Estimated by a model fitted to DFT

ML-predicted HSE06 predicts that a complex of a single P atom replacing Hf and the W-on-Hf substitution at nearest-neighbour separation in Hf0.5Zr0.5O2 in hafnia's polar orthorhombic form, with Hf and Zr in alternate (001) planes (remark: shallow levels aren't counted) has a location of ε(+1/-1) above the valence band edge of 4.25 eV. ML-estimated HSE06 predicts that a complex of a single Al atom replacing Sr and substitutional Ni on the Sr site at nearest-neighbour separation in antiferrodistortive SrTiO3 has a Fermi-level-dependent binding energy at the conduction band's bottom of 0.18 eV. ML-predicted HSE06 predicts that Sn at a site normally held by Ga in the first coordination shell of W occupying one Ga site in wurtzite GaN (remark: shallow levels aren't counted) has a transition level above valence band (+3/+2) of 1.38 eV. ML-estimated HSE06 predicts that Al on Ga's site next to In on O's site in crystalline InGaZnO4, with Ga and Zn ordered in rows has a binding energy (positive if they attract) (Al_Ga(0) + In_O(+3) → Al_Ga–In_O(+3)) of 0.26 eV. estimated HSE06 predicts that a nearest-neighbor pair of a missing Se atom and In in place of one W atom in bulk 2H-WSe2 (remark: shallow levels aren't counted) has a transition level for 0/-2 relative to the VBM of 0.57 eV. ML-predicted HSE06 gives the nearest-neighbour configuration of Al on the Mg sublattice and a single F interstitial in rock-salt MgO a pair binding energy for a Fermi level at the conduction band's bottom of 0.61 eV. estimated HSE06 predicts that a potassium atom at an interstitial site next to interstitial lithium in 4H-SiC in P63mc has an energy gain upon K_i(+1) + Li_i(+1) → K_i–Li_i(+2) of -0.14 eV. estimated HSE06 predicts that As occupying one B site and Mo at a site normally held by B on neighbouring sites in zinc-blende BAs has a pair binding energy at total charge +3 of -0.59 eV. ML-HSE06 gives Re on B's site next to interstitial C in h-BN in P63/mmc (remark: shallow levels aren't counted) a location of ε(+1/0) above the valence band edge of 2.51 eV. ML-estimated HSE06 predicts that the nearest-neighbour configuration of one Y atom in place of a host Al atom and Re occupying one Al site in alpha-Al2O3 has a binding energy (positive if they attract) (Re_Al(-2) + Y_Al(0) + e⁻ → Re_Al–Y_Al(-3)) of 0.69 eV. ML-predicted HSE06 predicts that a defect pair of substitutional N and vanadium in an interstitial position in germanium has a complex binding energy (energy released on pairing) for (N_{Ge}–vanadium_{i})[0] from N_{Ge}[-1] + vanadium_{i}[+1] of 1.85 eV. ML-predicted HSE06 predicts that the Ca_In-Se_P complex in ZB InP has an association energy for Ca_In(-1) + Se_P(+1) → Ca_In–Se_P(0) of 0.55 eV. ML-predicted HSE06 gives Ag at a site normally held by Si directly beside the Ca_Si substitutional defect in α-quartz SiO2 a complex binding energy, Ag_Si(0) + Ca_Si(+1) → Ag_Si–Ca_Si(+1) of 2.61 eV. estimated HSE06 gives a complex of substitutional Se on the O sublattice and interstitial Li in tetragonal rutile SnO2 a binding energy (attraction positive) for Se_O(+2) + Li_i(+1) → Se_O–Li_i(+3) of -0.37 eV. ML-estimated HSE06 predicts that K on Sc's site next to interstitial Be in bixbyite Sc2O3 (remark: shallow levels aren't counted) has a +2/0 ionization level above the VBM of 0.92 eV. surrogate HSE06 predicts that W on Si's site next to Y on Zr's site in zircon-type ZrSiO4 (remark: shallow levels aren't counted) has a 0/-1 level, VBM-referenced of 4.5 eV. ML-HSE06 gives Mn on Hf's site next to Sc on Hf's site in HfO2 in Pca21 an energy gain upon Mn_Hf(+1) + Sc_Hf(-1) → Mn_Hf–Sc_Hf(0) of 0.28 eV. surrogate r2SCAN predicts that B on Co moving with a neighbouring V_Co in CoSi2 (fluorite-type) has a long-range migration barrier of 2.45 eV. ML-HSE06 predicts that Ag on Si's site next to Sb on Si's site in silicon (remark: shallow levels aren't counted) has a transition level above valence band (0/-1) of 0.79 eV. ML-predicted HSE06 gives a complex of substitutional nitrogen on the carbon sublattice and an extra, interstitial iron atom in diamond (C) a binding energy with pair and constituents neutral of 2.81 eV. ML-estimated HSE06 gives substitutional Hf on the Si sublattice beside substitutional Ca on the Si sublattice in orthorhombic Si2N2O (remark: shallow levels aren't counted) a -1/-2 level relative to the VBM of 2.49 eV. ML-estimated HSE06 predicts that In substituting for W and Ti substituting for W on neighbouring sites in bulk 2H-WS2 has a neutral binding energy of 0.1 eV. ML-estimated HSE06 predicts that C on N's site next to Na on Si's site in β-Si3N4 has a binding energy (positive if they attract) (Fermi level at mid-gap) of 0.22 eV. ML-HSE06 predicts that C on Te's site next to La on Cd's site in zinc-blende CdTe has a binding energy in the neutral charge state of 1.6 eV. ML-HSE06 gives the nearest-neighbour configuration of one C atom in an interstitial position and substitutional Cu on the La site in rhombohedral LaAlO3 in R-3c (remark: shallow levels aren't counted) a (+2/0) level measured from the valence band maximum of 2.71 eV. ML-predicted HSE06 gives the Ni interstitial and the F-on-O substitution on neighbouring sites in quartz-type GeO2 (remark: shallow levels aren't counted) a transition level below conduction band (+2/+1) of 3.96 eV. estimated r2SCAN gives Be_i with charge +2 in Y3Al5O12 (garnet) an activation energy for migration of 0.91 eV. ML-HSE06 predicts that interstitial Ge atoms in charge state +1 in ZnS in F-43m (zinc-blende) has a migration barrier of 0.77 eV. surrogate HSE06 gives a nearest-neighbor pair of S substituting for O and Al on the In site in bixbyite In2O3 (remark: shallow levels aren't counted) a CBM-referenced depth of ε(+4/+2) of 1.59 eV. surrogate HSE06 gives the Li_Si-N_i pair in zinc-blende SiGe in F-43m (an ordered alloy) a binding energy with pair and constituents neutral of 1.46 eV. ML-HSE06 predicts that the Fe_In-Nb_In pair in CuAu-type InGaAs2 (an ordered alloy) (remark: shallow levels aren't counted) has a position of the +1/-1 level above the VBM of 0.56 eV. estimated r2SCAN gives Br(i) in charge state -1 in zinc-blende ZnTe a kinetic barrier to long-range diffusion of 0.92 eV.